Estimates for ideal, clean interfaces

ScPtSb (110) (F-43m) with an AlTaO<sub>4</sub> (010) (Pbcn) overlayer by surrogate r²SCAN+rVV10 → interface separation energy 1.15 J/m2
P63/mmc Ru(0001) on R-3m Ca2PI(0001) by surrogate r²SCAN+rVV10 (remark: this method failed a lab check: work of separation) → interface separation energy 0.78 J/m2
Pt (111) (Fm-3m) with a Ni<sub>3</sub>Sn<sub>4</sub> (20-1) (C2/m) overlayer by surrogate r²SCAN+rVV10 → interface separation energy 3.32 J/m2
ScPt<sub>3</sub> (111) (Pm-3m) with an InBi (001) (P4/nmm) overlayer by surrogate r²SCAN+rVV10 → interface separation energy 1.85 J/m2
F-43m BeS(111)B on R-3m RbYS2(0001) by surrogate r²SCAN+rVV10 → interface separation energy 0.28 J/m2
CuI (110) (F-43m) with a MoC (10-10) (P-6m2) overlayer by surrogate r²SCAN+rVV10 (remark: this method failed a lab check: work of separation) → interface separation energy 1.12 J/m2
ScSi (111) (Cmcm) with a Ti<sub>2</sub>AlC (0001) (P6<sub>3</sub>/mmc) overlayer by surrogate r²SCAN+rVV10 → interface separation energy 3.43 J/m2
Re (10-10) (P6<sub>3</sub>/mmc) with a Gd<sub>2</sub>BiO<sub>2</sub> (101) (I4/mmm) overlayer by surrogate r²SCAN+rVV10 → interface separation energy 2.14 J/m2
Sr<sub>3</sub>SiO (010) (Pnma) with a ZnAl<sub>2</sub>S<sub>4</sub> (100) (Fd-3m) overlayer by surrogate r²SCAN+rVV10 → interface separation energy 2.22 J/m2
I4/mmm TiGa3(001)/Fm-3m cesium hexachloroplatinate (100) by surrogate r²SCAN+rVV10 (remark: this method failed a lab check: work of separation) → interface separation energy 0.29 J/m2
Zr<sub>3</sub>Ge (100) (P4<sub>2</sub>/n) with a Ti<sub>2</sub>InN (0001) (P6<sub>3</sub>/mmc) overlayer by surrogate r²SCAN+rVV10 → interface separation energy 3.61 J/m2
P-3m1 MgBr2(0001) on Pmc21 AlInN2(010) [wurtzite (10-10)] by surrogate r²SCAN+rVV10 → interface separation energy 0.34 J/m2
ZrSe<sub>3</sub> (101) (P2<sub>1</sub>/m) with a SrTiO<sub>3</sub> (110) (Pm-3m) overlayer by surrogate r²SCAN+rVV10 → interface separation energy 0.44 J/m2
Au (110) (Fm-3m) with a ZrTe<sub>2</sub> (0001) (P-3m1) overlayer by surrogate r²SCAN+rVV10 → interface separation energy 0.93 J/m2
Na<sub>2</sub>Se (111) (Fm-3m) with a Ni<sub>3</sub>Sn<sub>4</sub> (001) (C2/m) overlayer by surrogate r²SCAN+rVV10 (remark: this method failed a lab check: work of separation) → interface separation energy 0.42 J/m2
Os (10-11) (P6<sub>3</sub>/mmc) with a PrMg (100) (Pm-3m) overlayer by surrogate r²SCAN+rVV10 → interface separation energy 3.94 J/m2